A fitted model's guesses for possibly hypothetical materials (not calculations)

[ML-r2SCAN+rVV10] F-43m ZnS(110) on P-1 HfZrO4(110) [baddeleyite (110)] (remark: this method failed a lab check): work of separation = 1.04 J/m2
[ML-r2SCAN+rVV10] Cmc2₁ Rb₂Se₃(010)/P4/nmm SnO(001) junction (remark: this method failed a lab check): work of separation = 0.27 J/m2
[ML-r2SCAN+rVV10] Fm3̄m SrCl₂(110)/P4̄3m Cu₃NbS₄(110) junction (remark: this method failed a lab check): work of separation = 0.61 J/m2
[ML-r2SCAN+rVV10] Pnma Ni2Si(101) on Pnma K2SO4(100) (remark: this method failed a lab check): work of separation = 0.46 J/m2
[ML-r2SCAN+rVV10] Fm-3m NbC(100) on P42/nmc ZrO2(100), fit 4 (remark: this method failed a lab check): work of separation = 1.39 J/m2
[ML-r2SCAN+rVV10] R3̄m Sb(0001)/P6₃/mmc Sr(0001) junction (remark: this method failed a lab check): work of separation = 1.22 J/m2
[ML-r2SCAN+rVV10] I4̄2d AgGaSe₂(101)/P4̄m2 InGaSb₂(112) [zincblende (110)] junction (remark: this method failed a lab check): work of separation = 0.59 J/m2
[ML-r2SCAN+rVV10] Pbam Y₄C₅(010)/Fm3̄m CrN(100) junction (remark: this method failed a lab check): work of separation = 2.15 J/m2
[ML-r2SCAN+rVV10] Pnma LaBO₃(101)/F4̄3m BP(111)B junction, coincidence cell 2 (remark: this method failed a lab check): work of separation = 1.19 J/m2
[ML-r2SCAN+rVV10] P4/nmm SmSF(001) on P42/n Ag4SiO4(101) (remark: this method failed a lab check): work of separation = 1.13 J/m2
[ML-r2SCAN+rVV10] P6₃/mmc Hf(0001)/I4̄2d CuGaS₂(110) junction (remark: this method failed a lab check): work of separation = 2.79 J/m2
[ML-r2SCAN+rVV10] Fm3̄m ScSe(100)/I4/mmm In(001) junction (remark: this method failed a lab check): work of separation = 0.86 J/m2
[ML-r2SCAN+rVV10] R-3m B6As(0001) on Fm-3m ZrO2(111) (remark: this method failed a lab check): work of separation = 2.08 J/m2
[ML-r2SCAN+rVV10] I4/mmm NbGa₃(101)/I4/mmm Ba₂ZrS₄(001) junction (remark: this method failed a lab check): work of separation = 1.07 J/m2
[ML-r2SCAN+rVV10] Fm-3m Ni(111) on R-3m TlSbTe2(11-20) (remark: this method failed a lab check): work of separation = 1.88 J/m2
[ML-r2SCAN+rVV10] Pm3̄m BaNbO₃(100)/F4̄3m AlP(100) junction (remark: this method failed a lab check): work of separation = 1.84 J/m2
[ML-r2SCAN+rVV10] Pnma Sb₂S₃(100)/Pm3̄m BaSnO₃(110) junction (remark: this method failed a lab check): work of separation = 0.71 J/m2
[ML-r2SCAN+rVV10] C2/m AlNbO₄(201̄)/I4̄3d Th₃P₄(100) junction (remark: this method failed a lab check): work of separation = 1.23 J/m2
[ML-r2SCAN+rVV10] Pmmn Cu₃Al(100)/I4/mmm WSi₂(001) junction (remark: this method failed a lab check): work of separation = 3.02 J/m2
[ML-r2SCAN+rVV10] Pm3̄n V₃Sb(100)/Cmcm Gd₃NbO₇(100) junction (remark: this method failed a lab check): work of separation = 2.26 J/m2
[ML-r2SCAN+rVV10] I4/mmm In(101)/Fm3̄m Mg₂Sn(110) junction (remark: this method failed a lab check): work of separation = 0.96 J/m2
[ML-r2SCAN+rVV10] Im-3m Li(100) on P4/nmm CuMnAs(100) (remark: this method failed a lab check): work of separation = 1.83 J/m2
[ML-r2SCAN+rVV10] Fm3̄m Pb(100)/I4̄2d AgAlTe₂(110) junction (remark: this method failed a lab check): work of separation = 0.45 J/m2
[ML-r2SCAN+rVV10] Fm3̄m PbSe(110)/Fm3̄m Au(100) junction, coincidence cell 2 (remark: this method failed a lab check): work of separation = 1.22 J/m2